Estimated by a model fitted to DFT

1. Cmce Bi2TeO6(110)/P42/mnm MgH2(101) interface: ML-r2SCAN+rVV10 work of interfacial separation 1.44 J/m^2
2. Im-3m Li(111)/Cmc21 BaZnF4(010) interface: ML-r2SCAN+rVV10 (remark: this method failed a lab check: work of separation) work of interfacial separation 0.82 J/m^2
3. P63/mmc AuSn(0001)/P21/c BaO2H2(001) interface: ML-r2SCAN+rVV10 (remark: this method failed a lab check: work of separation) work of interfacial separation 0.56 J/m^2
4. Pm-3m ScPd3(111) on Pm-3m BaMoO3(111): ML-r2SCAN+rVV10 work of interfacial separation 3.18 J/m^2
5. Pm-3m YbHg(111) on Fm-3m Au(111): ML-r2SCAN+rVV10 work of interfacial separation 2.27 J/m^2
6. P213 RuGe(100) on Fm-3m Cs2PtCl6(100): ML-r2SCAN+rVV10 work of interfacial separation 0.37 J/m^2
7. P-31c Ti3O(0001)/Pm-3m YAg(110) interface: ML-r2SCAN+rVV10 work of interfacial separation 2.99 J/m^2
8. I41md NbAs(001)/Ibam V6Si5(010) interface: ML-r2SCAN+rVV10 work of interfacial separation 4.53 J/m^2
9. Fm-3m HfN(100)/Fm-3m Li2Te(111) interface: ML-r2SCAN+rVV10 (remark: this method failed a lab check: work of separation) work of interfacial separation 0.68 J/m^2
10. P-3m1 MgBe2N2(10-11)/Pmc21 InGaN2(100) [wurtzite (11-20)] interface: ML-r2SCAN+rVV10 work of interfacial separation 1.23 J/m^2
11. P42/mnm IrO2(101)/I4/mmm WSi2(110) interface: ML-r2SCAN+rVV10 work of interfacial separation 3.51 J/m^2
12. P63/mmc Pt2B(0001)/Fm-3m Ir2P(111) interface: ML-r2SCAN+rVV10 work of interfacial separation 3.55 J/m^2